SeSi₃Te₄Y₈ (space group R3̄m) | ML-r²SCAN+rVV10 | free-carrier plasma frequency 3.29 eV
Au₆Mg₈Zn (space group R3̄) | ML-r²SCAN | estimated energy band gap 0.00 eV
ILaS₂ (space group P6₃/mmc) | ML-HSE | estimated energy band gap 2.77 eV
As₃Cd₂PSn₂ (space group C2), Pm_Sn center | ML-r²SCAN with HSE06 band edges (remark: further charges may be stable; 4f levels left out) | trap level Et − Ev (0/−1) 0.03 eV
GeS₂₀Tl₂V₈Zn₂ (space group I4̄2m) | ML-HSEsol (remark: without LO-TO splitting) | highest Γ-point phonon frequency 474 cm⁻¹
Au host with Cr solute at T = 700 K | ML-r²SCAN | segregation free energy at grain boundaries (ΔF_seg) -0.10 eV
Mg3ZnTe4 (space group P-43m) | ML-r²SCAN+rVV10 | isotropic average of the lattice thermal conductivity tensor at room temperature without isotopic disorder (phonon Boltzmann equation, r2SCAN meta-GGA) 11.4 W m⁻¹ K⁻¹
amorphous Se-Te-Ge-Si (22 at.% Te, 13 at.% Ge and 6 at.% Si, balance Se) | ML-r²SCAN+D3 (remark: a learned potential made the glass) | ΔEf -0.10 eV/atom